Surrogate-model predictions

Crystal; Symmetry; Case; Functional; Remark; Transition level above valence band (-1/-3) [eV]
polar orthorhombic HfO2; Pca21; N at a site normally held by O immediately neighbouring one Be atom in an interstitial position; ML-estimated HSE06; shallow levels aren't counted; 5.68